Rough figures, taken from calculations and perturbed at random

Q: What does approximate HSE06 give for Sr on the Hf site next to C on the O site in monoclinic HfO2 (space group P21/c)?
A: The pairing energy (positive = bound) for C_O⁺¹ + Sr_Hf⁻² -> (C_O–Sr_Hf)⁻¹ is 0.8 eV.

Task: estimate the approximate HSE06 result for a Ti monovacancy next to La on the Sr site in tetragonal O3SrTi (space group I4/mcm) (remark: sensitive to the host's soft mode; the perfect host can distort, which the reference lacks; La_Sr–v_Ti can rearrange into a lower defect; v_Ti can rearrange into a lower defect).
Answer: pairing energy (positive = bound) for La_Sr⁺¹ + V_Ti⁻⁴ -> (La_Sr–V_Ti)⁻³ 0.19 eV

Task: estimate the approximate HSE06 result for Ge at a substitutional site next to C at a substitutional site in diamond cubic Si.
Answer: pairing energy (positive = bound) for neutral defects -0.05 eV

Task: estimate the approximate HSE06 result for a Ga-on-Zn antisite defect next to Al on the Zn site in GaInO4Zn (space group P2/m) (ordered alloy).
Answer: pairing energy (positive = bound) for p-type limit, EF = Ev -0.15 eV

Task: estimate the approximate HSE06 result for the H interstitial next to an O monovacancy in rhombohedral AlLaO3 (space group R-3c) (remark: the atom fills the vacancy).
Answer: pairing energy (positive = bound) for V_O⁰ + H_i⁺¹ -> (V_O–H_i)⁺¹ 3.59 eV

Q: What does approximate HSE06 give for N on the O site next to Cl on the O site in beta-Ga2O3 (space group C2/m)?
A: The pairing energy (positive = bound) for neutral defects is 2.5 eV.

Q: What does approximate HSE06 give for P on the C site next to Ga on the Si site in 4H-CSi (space group P63mc)?
A: The pairing energy (positive = bound) for Ga_Si⁻¹ + P_C⁺¹ -> (Ga_Si–P_C)⁰ is 0.57 eV.

Q: What does approximate HSE06 give for C on the Al site next to C on the Al site in corundum (Al2O3) (remark: the host may rearrange around C_Al–C_Al(0); C_Al–C_Al(0) may not be converged)?
A: The pairing energy (positive = bound) for EF = Ev + Eg/2 is 3.92 eV.

Task: estimate the approximate HSE06 result for the O interstitial next to P at a substitutional site in diamond-cubic Ge.
Answer: pairing energy (positive = bound) for neutral defects 0.49 eV